crystal  functional  remark  Young's modulus [GPa]
amorphous IGZO (Ga:In:Zn = 82:11:7)  ML-r2SCAN+rVV10  a learned potential made the glass  115
amorphous Hf83Sr17 oxide  ML-r2SCAN+rVV10  a learned potential made the glass  126
amorphous Si29.4Ti8.6Y2.9O17.2N42  ML-r2SCAN+rVV10  a learned potential made the glass  176
amorphous tantalum-boron-hydrogen (75 at.% Ta, 4 at.% B and 21 at.% H, ρ = 2.265 g/cm³)  ML-r2SCAN+rVV10  a learned potential made the glass  178
amorphous Sn/Zn-doped Ga2O3 (14 cation % Sn and 6 cation % Zn)  ML-r2SCAN+rVV10  a learned potential made the glass  122
amorphous gallium-germanium-selenium (29 at.% Ga, 30 at.% Ge and 41 at.% Se)  ML-r2SCAN+rVV10  a learned potential made the glass  53
amorphous germanium-tellurium-sulfur (14 at.% Ge, 25 at.% Te and 61 at.% S)  ML-r2SCAN+rVV10  a learned potential made the glass  15
amorphous Ta67Te25B3Pd5  ML-DFT (r2SCAN)  a learned potential made the glass; the modulus is about 15% above a fully relaxed glass's  95
amorphous Al27.7Si11Ca2O46.8N12.5  ML-r2SCAN+rVV10  a learned potential made the glass  148
amorphous aluminum-indium-germanium-silicon (49 at.% Al, 18 at.% In, 8 at.% Ge and 25 at.% Si)  ML-r2SCAN+rVV10  a learned potential made the glass  75
amorphous Si-Hf-Al-O (cation ratio Si:Hf:Al = 54:34:12)  ML-r2SCAN+rVV10  a learned potential made the glass  86
amorphous B51N19H22C8 at 1.953 g/cm³  ML-r2SCAN+rVV10  a learned potential made the glass  167
amorphous silver-germanium-tellurium-selenium (9 at.% Ag, 36 at.% Ge, 22 at.% Te and 33 at.% Se)  ML-r2SCAN+rVV10  a learned potential made the glass  28
amorphous Ta84Hf12Si4 oxide  ML-r2SCAN+rVV10  a learned potential made the glass  95
amorphous Zr91Ho9 oxynitride with 26% N  ML-r2SCAN+rVV10  a learned potential made the glass  144
amorphous Al-P-Si-O (cation ratio Al:P:Si = 70:17:13)  ML-r2SCAN+rVV10  a learned potential made the glass  111
amorphous cobalt-bismuth-iron (53 at.% Co, 25 at.% Bi and 22 at.% Fe)  ML-DFT (r2SCAN)  a learned potential made the glass; the modulus is about 15% above a fully relaxed glass's  76
amorphous Si-Hf-Y-O (cation ratio Si:Hf:Y = 53:25:22)  ML-r2SCAN+rVV10  a learned potential made the glass  91
amorphous Zn54Ge25As15Ga6 oxide  ML-r2SCAN+rVV10  a learned potential made the glass  79
amorphous Ti53B39La8 oxide  ML-r2SCAN+rVV10  a learned potential made the glass  89
amorphous titanium-molybdenum-boron (54 at.% Ti, 33 at.% Mo and 13 at.% B)  ML-DFT (r2SCAN)  a learned potential made the glass; the modulus is about 15% above a fully relaxed glass's  125
amorphous La-Y-Ba-O (cation ratio La:Y:Ba = 74:16:10)  ML-r2SCAN+rVV10  a learned potential made the glass  72
amorphous nickel-titanium-hafnium-iron (35 at.% Ni, 24 at.% Ti, 23 at.% Hf and 18 at.% Fe)  ML-DFT (r2SCAN)  a learned potential made the glass; the modulus is about 15% above a fully relaxed glass's  103
amorphous C:H (41 at.% H, ρ = 2.417 g/cm³)  ML-r2SCAN+rVV10  a learned potential made the glass  364